Estimates, from a fitted model

Columns: ML-estimated band gap [electron volts]; ML-estimated Debye temperature θ_D [K]; ML-estimated volume per atom [Å^3]; ML-estimated linear thermal expansivity [10⁻⁶/K]
Cd0.74Zn0.26Te | 1.6 174 31.9 6.3
Rb₂EuI₄ | 2.9 112 48.2 31.1
Tb₄InSbS₉ | 2.1 272 22.4 12.1
NiO₀.₀₃Se₀.₉₇ (Fm3̄m, no. 225) | 0.22 282 15.55 15.4
La₄S₃Br₃N (P6₃mc, no. 186) | 3.4 220 26.0 15.4
Ag₃CoC₄.₈P₁.₂O₆ | 2.9 249 15.20 15.6
RbCl₀.₉₈F₀.₀₂ | 8.4 169 35.5 38.2
Sr₂GaSe₄ | 2.1 210 27.9 14.5
RbV₀.₉₂P₀.₀₈H₂O₄ | 3.2 282 13.61 26.0
Ga₀.₀₃Cr₁.₉₇O₃ | 3.3 711 9.62 7.3
Mn₀.₀₂Mo₀.₆Cr₀.₄Se₂ (P6₃/mmc, no. 194) | 1.1 248 20.1 9.5
Li0.75Rb0.25Cl | 8.4 278 22.9 40.3
Rb₂Ga₂SiS₆ | 3.6 226 26.0 19.8
Ce₀.₀₂In₀.₉₈P₀.₀₁As₀.₉₉ | 0.48 241 27.9 5.2
TlBi₀.₉₉Sc₀.₀₁Se₂ | 0.11 162 29.2 17.7
Cd₂IN₃ | 2.6 204 19.22 16.9
FeIn₂Te₄ | 0.9 172 32.1 9.3
CdPt₂S₃ | 1.4 223 19.22 6.9
NiC₂(ON)₂ | 3.4 385 11.90 15.0
ordered MnTe₀.₅S₀.₅ | 2.2 207 23.3 7.8
CsSn₀.₁Ge₀.₉Br₃ | 2.4 141 36.2 29.7
MgF₀.₀₂O₀.₉₈ | 7.8 938 9.29 11.5
Cm Tl6Zn3Ge3Se4S8 | 2.1 178 25.0 13.8
CaAlBO₃F₂ | 8.1 581 10.40 11.3